Values estimated by a neural network for known or invented materials (not first-principles results)

We ran ML-r²SCAN+rVV10 with HSE06 band edges on a bismuth-site vacancy (V$_{Bi}$) in Bi$_2$TeS$_2$ in #166 (at the chemical potential limit most favorable to the defect) (remark: further charges may be stable) and found that its defect formation energy at mid-gap is 1.31 eV. When antimony-site silicon (Si$_{Sb}$) in chalcopyrite InGaSb$_2$ (at the chemical potential limit most favorable to the defect) is calculated with ML-r²SCAN+rVV10 with HSE06 band edges (remark: further charges may be stable), the defect formation energy at mid-gap is 0.45 eV. We ran ML-r²SCAN with HSE06 band edges on oxygen-site chlorine (Cl$_{O}$) in dicalcium silicate (Ca$_2$SiO$_4$) in #14 (at the chemical potential limit most favorable to the defect) (remark: further charges may be stable) and found that its defect formation energy at mid-gap is 1.77 eV. When tellurium-site arsenic (As$_{Te}$) in Ag$_2$HgGeTe$_4$ in #7 (at the chemical potential limit most favorable to the defect) is calculated with ML-r²SCAN with HSE06 band edges (remark: further charges may be stable), the defect formation energy at mid-gap is 0.66 eV. When Li on Zn's site in Li3Zn4NbS8 in P2 (in the growth that favours it most) is calculated with ML-r²SCAN with HSE06 band edges (remark: further charges may be stable), the defect formation energy at mid-gap is 0.32 eV. We ran ML-r²SCAN with HSE06 band edges on Li on Cd's site in CdSbS2Cl in Pnma (in the growth that favours it most) (remark: further charges may be stable) and found that its defect formation energy at mid-gap is 0.12 eV. When antisite sulfur on the selenium sublattice (S$_{Se}$) in Cd$_2$SSe in #122 (at the chemical potential limit most favorable to the defect) is calculated with ML-r²SCAN+rVV10 with HSE06 band edges (remark: further charges may be stable), the defect formation energy at mid-gap is -0.01 eV. When an erbium antisite on the selenium site in ErPSe4 in P-1, #2 (in the growth environment that most promotes this defect) is calculated with ML-r²SCAN+rVV10 with HSE06 band edges (remark: further charges may be stable), the defect formation energy at mid-gap is 2.96 eV. We ran ML-r²SCAN+rVV10 with HSE06 band edges on a phosphorus-site vacancy (V$_{P}$) in K$_7$Ca$_9$NbP$_{10}$ in #2 (at the chemical potential limit most favorable to the defect) (remark: further charges may be stable) and found that its defect formation energy at mid-gap is 1.19 eV. We ran ML-r²SCAN with HSE06 band edges on zirconium-site phosphorus (P$_{Zr}$) in Ba$_8$Zr$_7$TiO$_{24}$ in #99 (at the chemical potential limit most favorable to the defect) (remark: further charges may be stable) and found that its defect formation energy at mid-gap is 0.35 eV. We ran ML-r²SCAN with HSE06 band edges on V_S in orthorhombic NaLaIn4S8 in Fddd, no. 70 (at the defect's most favorable μ limit) (remark: further charges may be stable) and found that its defect formation energy at mid-gap is 0.43 eV. We ran ML-r²SCAN with HSE06 band edges on antisite oxygen on the fluorine sublattice (O$_{F}$) in HgMg(AsO$_4$)F in #15 (at the chemical potential limit most favorable to the defect) (remark: further charges may be stable) and found that its defect formation energy at mid-gap is 1.78 eV. We ran an ML model of the study of a defect (r²SCAN+rVV10, against HSE06's band edges) on sulfur-site phosphorus (P$_{S}$) in tungsten disulfide (WS$_2$) in #194 (remark: further charges may be stable) and found that its defect formation energy (DFE) with E$_F$ at the center of the band gap, under defect-favoring growth conditions is 0.45 eV. We ran an ML model of the study of a defect (r²SCAN, against HSE06's band edges, with one trapped carrier's self-interaction removed) on zinc-site palladium (Pd$_{Zn}$) in zinc tin nitride (ZnSnN$_2$) in #33 (remark: further charges may be stable) and found that its defect formation energy (DFE) with E$_F$ at the center of the band gap, under defect-favoring growth conditions is 4.28 eV. We ran ML-r²SCAN with HSE06 band edges on copper-site magnesium (Mg$_{Cu}$) in Cu$_2$HgSiSe$_3$S in #8 (at the chemical potential limit most favorable to the defect) (remark: further charges may be stable) and found that its defect formation energy at mid-gap is 0.56 eV. When silver at an interstitial site (Ag$_{i}$) in ZnInAsSe in #160 is calculated with an ML model of the study of a defect (r²SCAN+rVV10, against HSE06's band edges) (remark: further charges may be stable), the defect formation energy (DFE) with E$_F$ at the center of the band gap, under defect-favoring growth conditions is 1.16 eV. We ran ML-r²SCAN with HSE06 band edges on interstitial K in K6(XeO6)(O2) in I-43d (in the growth that favours it most) (remark: further charges may be stable) and found that its defect formation energy at mid-gap is 0.82 eV. We ran ML-r²SCAN with HSE06 band edges on scandium-site magnesium (Mg$_{Sc}$) in scandium vanadate (ScVO$_4$) in #88 (at the chemical potential limit most favorable to the defect) (remark: further charges may be stable) and found that its defect formation energy at mid-gap is 0.96 eV. We ran ML-r²SCAN with HSE06 band edges on Li on Sb's site in ZnSb in Pbca (in the growth that favours it most) (remark: further charges may be stable) and found that its defect formation energy at mid-gap is 1.21 eV. When silver-site indium (In$_{Ag}$) in AgNa$_3$O$_2$ in #166 (at the chemical potential limit most favorable to the defect) is calculated with ML-r²SCAN with HSE06 band edges (remark: further charges may be stable), the defect formation energy at mid-gap is 2.58 eV. We ran an ML model of the study of a defect (r²SCAN+rVV10, against HSE06's band edges, with one trapped carrier's self-interaction removed) on tin-site silver (Ag$_{Sn}$) in Li$_2$SnS$_2$ in #14 (remark: further charges may be stable) and found that its defect formation energy (DFE) with E$_F$ at the center of the band gap, under defect-favoring growth conditions is 0.79 eV. When Zr on Ga's site in Ga4GeO8 in C2/m (in the growth that favours it most) is calculated with ML-r²SCAN with HSE06 band edges (remark: further charges may be stable), the defect formation energy at mid-gap is -0.21 eV. We ran ML-r²SCAN with HSE06 band edges on Ti vacancy in RbAcTiSe4 in P21/m (in the growth that favours it most) (remark: further charges may be stable) and found that its defect formation energy at mid-gap is 1.41 eV. When N on S's site in MoS2 in R3m (in the growth that favours it most) is calculated with ML-r²SCAN+rVV10 with HSE06 band edges (remark: further charges may be stable), the defect formation energy at mid-gap is 1.05 eV. We ran an ML model of the study of a defect (r²SCAN+rVV10, against HSE06's band edges) on hydrogen at an interstitial site (H$_{i}$) in tin monosulfide (SnS) in #63 (remark: further charges may be stable) and found that its defect formation energy (DFE) with E$_F$ at the center of the band gap, under defect-favoring growth conditions is 1.51 eV. We ran ML-r²SCAN+rVV10 with HSE06 band edges on calcium-site lithium (Li$_{Ca}$) in Ca$_5$Sn$_2$As$_6$ in #55 (at the chemical potential limit most favorable to the defect) (remark: further charges may be stable) and found that its defect formation energy at mid-gap is 0.29 eV. When H on Se's site in CsHSeO3 in P-1 is calculated with an ML model of the study of a defect (r²SCAN, against HSE06's band edges, with one trapped carrier's self-interaction removed) (remark: further charges may be stable), the defect formation energy (DFE) with E$_F$ at the center of the band gap, under defect-favoring growth conditions is 1.31 eV. When Zn on Ga's site in GaAl3P4 in P-43m (in the growth that favours it most) is calculated with ML-r²SCAN with HSE06 band edges (remark: further charges may be stable), the defect formation energy at mid-gap is 0.25 eV. When an oxygen-site vacancy (V$_{O}$) in SrGe$_2$O$_4$ in #14 (at the chemical potential limit most favorable to the defect) is calculated with ML-r²SCAN with HSE06 band edges (remark: further charges may be stable), the defect formation energy at mid-gap is 0.99 eV. We ran ML-r²SCAN+rVV10 with HSE06 band edges on strontium-site lithium (Li$_{Sr}$) in SrCdTeS in #160 (at the chemical potential limit most favorable to the defect) (remark: further charges may be stable) and found that its defect formation energy at mid-gap is 0.20 eV. We ran an ML model of the study of a defect (r²SCAN+rVV10, against HSE06's band edges) on rhenium at an interstitial site (Re$_{i}$) in AgGaTeSe in #24 (remark: further charges may be stable) and found that its defect formation energy (DFE) with E$_F$ at the center of the band gap, under defect-favoring growth conditions is 3.51 eV. When N on Se's site in LaCuSe2 in P21/c (in the growth that favours it most) is calculated with ML-r²SCAN with HSE06 band edges (remark: further charges may be stable), the defect formation energy at mid-gap is 2.77 eV.